Values estimated by a neural network for possibly hypothetical materials (not simulated directly):

Calculations on K7Co7O16 [P-4, No. 81] with ML-r²SCAN+U yield an enthalpy of formation of -1.3 eV atom⁻¹.
Calculations on Sc3GaO6 [R-3, No. 148] with ML-r²SCANh yield a static dielectric constant of 14.
Calculations on Mg9Nb3Os8PtAu3 [C2/m, No. 12] with ML-r2SCAN meta-GGA yield a predicted band gap of 0.0 eV.
Calculations on a (111)-oriented ScNbO4 surface [P2/c, No. 13] (from the bulk band edges) with ML-HSE06 hybrid DFT yield an E_vac − E_VBM of 8.3 eV.
With ML-r²SCAN+U+rVV10, we obtain for Fr2MgTiI3Br3 [C2/m, No. 12] a CBM effective mass of 6 mₑ.
Calculations on amorphous SiO2/HfO2 with an oxide layer of 75% Cs and 25% Sc with ML-r2SCAN meta-GGA (remark: a learned potential made the glass; this method failed a lab check; the HfO2 is largely crystalline) yield a threshold voltage shift of -1.75 V.
With ML-r²SCAN+U, we obtain for Cu9B2Au4O18 [P1] (at 300 K) a lattice thermal conductivity κ_pure of isotopically pure material of 5 W/(m·K).
With ML-HSE06 hybrid DFT, we obtain for Gd7AgSn8O23 [Amm2] a predicted band gap of 2.2 eV.
Calculations on Hf2NbNiPt13Rh5 [Pmmm, No. 47] with ML-r2SCAN meta-GGA yield a predicted band gap of 0.0 eV.
With ML-r²SCAN+rVV10, we obtain for Rb4Cu2BiSb [P-1] (at 300 K) a lattice thermal conductivity κ_pure of isotopically pure material of 0.4 W/(m·K).
With ML-r²SCAN+rVV10, we obtain for Ce7Te7RhS14O9 [P4/nmm] a plasma frequency ω_p of 2.0 eV.
With ML-r²SCAN, quasi-harmonic to first order, we obtain for MgPd2 [Pnma, No. 62] a direction-averaged linear expansion coefficient α_L(300 K) computed with the r2SCAN functional of 14 10⁻⁶/K.
Calculations on Li4Si6Ge5S24 [C2/c, No. 15] with ML-HSE06 hybrid DFT yield an ε_∞ of 4.5.
With ML-r²SCAN with hybrid band edges, we obtain for a-Nd0.7Dy0.3O1.5 deposited on 4H-SiC (remark: a learned potential made the glass; this method failed a lab check; 4f levels left out) a CBO (Nd0.7Dy0.3O1.5 relative to 4H-SiC) of -0.3 eV.
With ML-r²SCAN+rVV10, we obtain for a (201)-oriented Ca3PN surface [C2/m, No. 12] (from the bulk band edges) an E_vac − E_VBM of 2.7 eV.
Calculations on KNa2AgBr4 [Cmcm] with ML-r²SCAN+rVV10 yield an enthalpy of formation of -1.5 eV atom⁻¹.
With ML-r2SCAN meta-GGA, we obtain for Hf2Pd7 [R-3m, No. 166] a predicted band gap of 0.0 eV.
Calculations on a (131)-oriented Sc6Ga5Sn surface [Cmmm, No. 65] with ML-r2SCAN meta-GGA yield a workfunction of 3.9 eV.
With ML-r²SCAN+rVV10, we obtain for a (100)-oriented Zn2BaS3 surface [P21/m, No. 11] a surface energy σ of 0.6 J/m².
Calculations on the point defect V_{As} in Sc8SbAs7 [F-43m, No. 216] with ML-r²SCAN with HSE06 band edges (remark: further charges may be stable) yield a charge-state transition level (+/0) referenced to the VBM of 0.8 eV.
With ML-r²SCAN with HSE06 band edges, we obtain for c-BN(001) contacted by pentavanadium trisilicide (remark: this method failed a lab check) an E_c − E_F at the interface of 3.1 eV.
Calculations on a (102)-oriented PtAu4Zn5 surface [P4/mmm, No. 123] with ML-DFT (PBEsol) yield a workfunction of 4.8 eV.
With ML-r²SCAN with hybrid band edges, after melting in r²SCAN, we obtain for a-ZnO deposited on SiGe (remark: this method failed a lab check) a CBO (ZnO relative to SiGe) of -0.6 eV.
With ML-r²SCAN with HSE06 band edges, we obtain for the point defect V_{Na} in KNaTbNbO5 [P4/nmm, No. 129] (defect formation energy minimized over growth conditions) (remark: further charges may be stable) an E_form (E_F at midgap) of 0.4 eV.